Surrogate-model predictions

| crystal | case | method | remark | ε(2+/1+) − Ev [eV] |
|---|---|---|---|---|
| m-hafnium(IV) oxide | nearest-neighbor N(O)–Fe(i) pair | ML-predicted HSE06 | shallow levels aren't counted | 2.18 |